Within ML-r²SCAN with hybrid band edges, the a-Y0.9La0.1O1.09N0.27–Si interface (remark: a learned potential made the glass; this method failed a lab check) is found to have a conduction-band offset ΔEc (Y0.9La0.1O1.09N0.27 relative to Si) of 1.20 eV.
the a-In0.8Ta0.2O1.7–1L-WS2 interface was studied in ML-r²SCAN with hybrid band edges (remark: a learned potential made the glass; this method failed a lab check), where its conduction-band offset ΔEc (In0.8Ta0.2O1.7 relative to WS2) equals -0.68 eV.
Within ML-r²SCAN with hybrid band edges, amorphous Sn0.9Hf0.1O1.22N0.52 on monolayer WSe2 (remark: a learned potential made the glass; this method failed a lab check) is found to have a conduction-band offset ΔEc (Sn0.9Hf0.1O1.22N0.52 relative to WSe2) of -0.86 eV.
Within ML-r²SCAN with hybrid band edges, the a-Y0.6Zr0.4O1.03N0.44–4H-SiC interface (remark: a learned potential made the glass; this method failed a lab check) is found to have a conduction-band offset ΔEc (Y0.6Zr0.4O1.03N0.44 relative to 4H-SiC) of -0.17 eV.
amorphous Sc0.8Nb0.2O1.7 on 4H-SiC was studied in ML-r²SCAN with hybrid band edges (remark: a learned potential made the glass; this method failed a lab check), where its conduction-band offset ΔEc (Sc0.8Nb0.2O1.7 relative to 4H-SiC) equals 0.11 eV.
the a-Nb0.9Hf0.1O2.45–InGaAs2 interface was studied in ML-r²SCAN with hybrid band edges (remark: a learned potential made the glass; this method failed a lab check), where its conduction-band offset ΔEc (Nb0.9Hf0.1O2.45 relative to InGaAs2) equals 1.48 eV.
Within ML-r²SCAN with hybrid band edges, the a-HoGaO3–GaN interface (remark: a learned potential made the glass; this method failed a lab check; 4f levels left out) is found to have a conduction-band offset ΔEc (HoGaO3 relative to GaN) of 0.95 eV.
Within ML-r²SCAN with hybrid band edges, the a-NbTaO5–Si interface (remark: a learned potential made the glass; this method failed a lab check) is found to have a conduction-band offset ΔEc (NbTaO5 relative to Si) of 0.30 eV.